Machine-learning estimates, not calculations

When a film of cubic ZrB12(111) on CsCl-type ThTe(111) is calculated with ML-predicted r2SCAN+rVV10, the work of separation per unit area is 4.08 J/m^2. When a film of tetragonal Ti2N(111) on cubic BaSe(100) is calculated with ML-predicted r2SCAN+rVV10 (remark: this method failed a lab check: work of separation), the work of separation per unit area is 1.17 J/m^2. We ran ML-predicted r2SCAN+rVV10 on a film of cubic CoAl(100) on cubic FeNi3(110) and found that its work of separation per unit area is 5 J/m^2. When a film of hexagonal WC(11-20) on orthorhombic Pd3Te2(021) is calculated with ML-predicted r2SCAN+rVV10, the work of separation per unit area is 2.95 J/m^2. When Y(0001) on Pt-ended PtCoO2(0001) (delafossite structure) is calculated with ML-predicted r2SCAN+rVV10 (remark: this method has passed no lab check, and failed one on pairs that react), the interface separation energy is 5.92 J/m^2. When the W(110)–wurtzite-type GaN(10−10) interface is calculated with ML-predicted r2SCAN+rVV10 (remark: this method failed its lab check), the interface separation energy is 3.35 J/m^2. When P-6m2 WN(0001) on P21/m Pt6Si5(001) is calculated with ML-predicted r2SCAN+rVV10, the work of separation per unit area is 4.66 J/m^2. We ran ML-predicted r2SCAN+rVV10 on a film of orthorhombic Hf3AlN(001) on tetragonal Ta2B(101) and found that its work of separation per unit area is 3.71 J/m^2. When a film of D03 Fe3Si(100) on orthorhombic Cu3Sn(001) is calculated with ML-predicted r2SCAN+rVV10, the work of separation per unit area is 3.22 J/m^2. We ran ML-predicted r2SCAN+rVV10 on a film of orthorhombic Ru5Si3(010) on tetragonal ZnF2(110) (remark: this method failed a lab check: work of separation) and found that its work of separation per unit area is 1.05 J/m^2. When a film of tetragonal MoSi2(001) on cubic Pr2O3(110) is calculated with ML-predicted r2SCAN+rVV10 (remark: this method failed a lab check: work of separation), the work of separation per unit area is 1.67 J/m^2. When a film of cubic HoTl(100) on hcp Os(0001) is calculated with ML-predicted r2SCAN+rVV10, the work of separation per unit area is 3.84 J/m^2.